ML estimates for materials that may not exist:

Formula  Symmetry  Theory  Remark  Predicted lowest direct bandgap including spin-orbit interaction [eV]
Si17H16INO2  No. 4  ML-r²SCAN+rVV10  -  2.38
Ca4SbPO  No. 107  ML-GW (G₀W₀@r²SCAN)  -  2.41
MoO2F2  No. 63  ML-GW (G₀W₀@r²SCAN)  -  6.04
MgEr2Te4  No. 62  ML-DFT (r2SCAN)  4f levels left out  1.30
KLiInI3  No. 11  ML-r²SCAN+rVV10  -  2.99
Ba3SiS5  P4/mbm  ML-r²SCAN+rVV10  -  2.80
PbLaCuSe3  No. 63  ML-DFT (r2SCAN)  -  1.37
BaPb4Te3  No. 63  ML-hybrid DFT (HSE06)  -  0.34
MgGaSnBr3Cl2  No. 160  ML-r²SCAN+rVV10  -  2.74
Pb2(SbF6)(HF2)F2  No. 2  ML-hybrid DFT (HSE06)  -  5.60
RbAgBiCl6  No. 5  ML-hybrid DFT (HSE06)  -  1.80
La2SmScSb2O11  No. 14  ML-DFT (r2SCAN)  4f levels left out  4.39
Ag2ScBiTe4  I-4  ML-r²SCAN+rVV10  -  1.07
CdSnOCl2  No. 63  ML-r²SCAN+rVV10  -  2.93
Li2InAlTe4  No. 82  ML-r²SCAN+rVV10  -  2.11
InP2As3S3  R3  ML-GW (G₀W₀@r²SCAN)  -  2.18
BeLaInO4  I4mm  ML-GW (G₀W₀@r²SCAN)  -  5.01
La2HfN2Se2  No. 139  ML-DFT (r2SCAN)  -  1.11
Na6Zn3(AsO4)4  No. 220  ML-hybrid DFT (HSE06)  -  4.81
Ag2YAlTe4  I-4  ML-hybrid DFT (HSE06)  -  2.26
KAgLa2O4  Cmcm  ML-hybrid DFT (HSE06)  -  3.88
Sr2AcPaAs4  No. 10  ML-hybrid DFT (HSE06)  -  0.80
YBiO2S  No. 11  ML-hybrid DFT (HSE06)  -  3.32
NaCu3Se2  P-3m1  ML-r²SCAN+rVV10  -  1.34
Sc2TeSe6  No. 19  ML-hybrid DFT (HSE06)  -  1.00
Cs4CuNiSe2  No. 12  ML-r²SCAN+rVV10  -  0.72
Ca2VO6  No. 136  ML-DFT (r2SCAN)  -  0.81
Cs2SnBiPbAuI12  No. 13  ML-hybrid DFT (HSE06)  -  1.60
LiScNiSn  P-1  ML-hybrid DFT (HSE06)  -  0.82
Cs4Li3Po3Au  No. 2  ML-hybrid DFT (HSE06)  -  1.64
VMo3O8F7  No. 10  ML-hybrid DFT (HSE06)  -  3.65
Ba2Ti4O9F2  No. 12  ML-hybrid DFT (HSE06)  -  4.21